Approximate values: calculated results with some random noise added.

In the case of Al0.0625Ga0.9375As/AlAs0.875P0.125 on GaAs(110), the valence band offset (Al0.0625Ga0.9375As relative to AlAs0.875P0.125) from approximate HSE06 with spin–orbit coupling is 0.66 eV.
For reference, the approximate HSE06 with spin–orbit coupling valence band offset (In0.75Ga0.25P relative to Cd0.0625Mg0.9375Se) for the InGaP (In content 75%)–CdMgSe (Cd content 6.25%) heterointerface, coherently strained to (110)-oriented GaAs0.625Sb0.375 is about 1.28 eV.
Based on approximate HSE06 with spin–orbit coupling, the valence band offset (InP relative to In0.75Ga0.25As) for InP/In0.75Ga0.25As on InP(110) is estimated at about -0.55 eV.
Method: approximate HSE06 with spin–orbit coupling; property: valence band offset (In0.75Al0.25As0.8125P0.1875 relative to GaSb); structure: In0.75Al0.25As0.8125P0.1875/GaSb on GaSb(001); value: about -1.0 eV.
Result for the gallium arsenide–InAlP (In content 31.25%) heterointerface, coherently strained to (110)-oriented GaAs, approximate HSE06 with spin–orbit coupling level, valence band offset (GaAs relative to In0.3125Al0.6875P): about 0.8 eV.
In the approximate dielectric-dependent hybrid with spin–orbit coupling description of β-Al0.25Ga1.75O3/β-In0.25Ga1.75O3 on β-Al0.25Ga1.75O3(010) (remark: this method failed a lab check: barrier for holes), the valence band offset (β-Al0.25Ga1.75O3 relative to β-In0.25Ga1.75O3) is 0.0 eV.
In the case of the InAsP (P content 31.25%)–InGaAs (In content 81.25%) heterointerface, coherently strained to (001)-oriented InAs0.6875P0.3125, the valence band offset (InAs0.6875P0.3125 relative to In0.8125Ga0.1875As) from approximate HSE06 with spin–orbit coupling is about -0.09 eV.
Evaluating the valence band offset (AlAs0.125Sb0.875 relative to In0.125Al0.875As0.3125Sb0.6875) for the AlAsSb (Sb content 87.5%)–In0.125Al0.875As0.3125Sb0.6875 heterointerface, coherently strained to (001)-oriented InAs with approximate HSE06 with spin–orbit coupling gives about 0.05 eV.
Going by approximate HSE06 with spin–orbit coupling, the valence band offset (GaSb relative to In0.25Al0.75Sb) for the gallium antimonide–InAlSb (In content 25%) heterointerface, coherently strained to (001)-oriented GaSb should be 0.26 eV.
Next is the SiSn (Sn content 12.5%)–silicon heterointerface, coherently strained to (001)-oriented Si0.5Ge0.5, where approximate HSE06 with spin–orbit coupling puts the valence band offset (Si0.875Sn0.125 relative to Si) at 0.08 eV.
With exchange and correlation described by approximate dielectric-dependent hybrid with spin–orbit coupling, the valence band offset (K0.5Ag0.5TaO3 relative to KNbO3) for the K0.5Ag0.5TaO3–potassium niobate heterointerface, coherently strained to (001)-oriented SrTiO3 is about 0.45 eV.
